Surrogate-model predictions

crystal	theory	remark	result
InN(10-10) (P63mc)/BiO2(100) (C2/c)	ML-estimated r²SCAN+rVV10	-	interface separation energy 1.11 J/m2
TiSi-terminated Ti5Si3(0001) covered by Au(111)	ML-estimated r²SCAN+rVV10	this method has passed no lab check, and failed one on pairs that react	work of interfacial separation per unit area 2.58 J/m2
GaN(11-20) (P63mc)/MoS2(0001) (P63/mmc)	ML-estimated r²SCAN+rVV10	-	interface separation energy 0.33 J/m2
TiS3(10-1) (P21/m)/ThO2(110) (Fm-3m)	ML-estimated r²SCAN+rVV10	-	interface separation energy 0.65 J/m2
Al(111) (Fm-3m)/Cu2SnTe3(121) (Imm2)	ML-estimated r²SCAN+rVV10	-	interface separation energy 0.88 J/m2
Fm-3m Au(111) on Fm-3m NaI(100)	ML-estimated r²SCAN+rVV10	this method failed a lab check: work of separation	interface separation energy 0.47 J/m2
MgPd(110) (Pm-3m)/Ni5Ge3(100) (C2)	ML-estimated r²SCAN+rVV10	-	interface separation energy 2.75 J/m2
R-3c Ni3C(01-12) on Pm-3m MgAg(110)	ML-estimated r²SCAN+rVV10	-	interface separation energy 3.18 J/m2
I4/mmm Ba2ZnN2(110) on P-3m1 Ho2O2Se(0001)	ML-estimated r²SCAN+rVV10	-	interface separation energy 0.78 J/m2
Im-3m Mo(110) on I-4 ZnGa2S4(100)	ML-estimated r²SCAN+rVV10	this method failed a lab check: work of separation	interface separation energy 2.06 J/m2
Fm-3m K2S(110) on P42/mnm GeO2(100)	ML-estimated r²SCAN+rVV10	-	interface separation energy 0.56 J/m2
Pnnm FeP2(101) on Pa-3 RuS2(100)	ML-estimated r²SCAN+rVV10	-	interface separation energy 2.93 J/m2
LaOS(111) (Cmce)/TlAgTe(100) (Pnma)	ML-estimated r²SCAN+rVV10	-	interface separation energy 0.62 J/m2
TaSi2(10−11) covered by Ta(110)	ML-estimated r²SCAN+rVV10	this method has passed no lab check, and failed one on pairs that react	work of interfacial separation per unit area 4.27 J/m2
I4/mcm Ni2B(101) on Pmmn Cu3Al(100)	ML-estimated r²SCAN+rVV10	-	interface separation energy 3.66 J/m2
P-3m1 BaMg2Bi2(10-11) on P212121 ZnO2H2(001)	ML-estimated r²SCAN+rVV10	-	interface separation energy 1.14 J/m2
W(110) (Im-3m)/Pb3O4(110) (Pbam)	ML-estimated r²SCAN+rVV10	this method failed a lab check: work of separation	interface separation energy 2.4 J/m2
NbP(101) (I41md)/Ti2AlC(0001) (P63/mmc)	ML-estimated r²SCAN+rVV10	-	interface separation energy 4.83 J/m2
AgCuS(010) (Cmcm)/ZnAs2(100) (P21/c)	ML-estimated r²SCAN+rVV10	-	interface separation energy 0.9 J/m2
Pm-3m ZrRh3(110) on I23 Bi12SiO20(110)	ML-estimated r²SCAN+rVV10	this method failed a lab check: work of separation	interface separation energy 2.41 J/m2
I4/mcm BaTe2(101) on R-3m NiCl2(0001)	ML-estimated r²SCAN+rVV10	-	interface separation energy 0.3 J/m2
I4/mcm Mo5Si3(110) on Pmmn RuB2(001)	ML-estimated r²SCAN+rVV10	-	interface separation energy 4.65 J/m2
Fm-3m Tl2PtCl6(111) on P63mc InN(0001)B	ML-estimated r²SCAN+rVV10	-	interface separation energy 0.84 J/m2
I4/mmm OsAl2(001) on F-43m AlSb(110)	ML-estimated r²SCAN+rVV10	-	interface separation energy 1.37 J/m2